Machine-learning estimates, not calculations

At the estimated r2SCAN level, Ar interstitial in charge state 0 in ZrO2 (P42/nmc) (tetragonal) shows a migration barrier of 1.39 eV.
According to ML-r2SCAN, vacancy-assisted Nb on Zn sites (with V_Zn), q = 0 in ZnTe (F-43m) (zinc-blende) has a rate-limiting migration barrier of 1.57 eV.
According to ML-r2SCAN, the interstitial In atom in charge state +1 in HfO2 (monoclinic) has a rate-limiting migration barrier of 2.2 eV.
At the ML-HSE06 level, migration of interstitial N in SiC (P63mc) (4H, charge -2) shows an energy barrier for diffusion (excluding formation) of 2.37 eV.
According to estimated HSE06, Cd(C) diffusing via V(C) in charge state -2 in diamond has a migration energy of 9.52 eV.
At the ML-estimated r2SCAN level, migration of interstitial K in InP (F-43m) (zinc-blende, charge +1) shows a long-range migration barrier of 1.14 eV.
At the ML-predicted HSE06 level, Cr_i with charge +3 in ZnSe (F-43m) (zinc-blende) shows a migration energy of 1.18 eV.